compound	space group	theory	minimum unscreened plasma energy over polarizations [eV]
SrCaYZn	Amm2	ML-r2SCAN	1.71
GaAu6Sn	P4/mmm	ML-r2SCAN	6.32
SrMg6Zn6	Immm	ML-r2SCAN	4.66
Hf5ZrC6	C2/m	ML-r2SCAN	3.54
Zn3Au4Ga4	Imm2	ML-r2SCAN	5.53
Pt2PdAs	R-3m	ML-r2SCAN	4.73
TiVSi	P4/nmm	ML-r2SCAN	2.88
Sc2NbIr4Si3	P-4m2	ML-r2SCAN	1.90
As2MgTa2	Immm	ML-r2SCAN	2.24
Pr8SnAs3Te4	R-3m	ML-r2SCAN+rVV10	3.32
AgSn2TeS2	Cmc21	ML-r2SCAN+rVV10	1.09
Fe2GaIr	I4/mmm	ML-r2SCAN	5.37
Cu6OTe3S2	C2/m	ML-r2SCAN+rVV10	1.78
Ti2FeB2	Cmmm	ML-r2SCAN	2.97
ZnGaSiIr6	P4mm	ML-r2SCAN	3.97
La10Mg5Ag5Sn2	P-4m2	ML-r2SCAN	1.51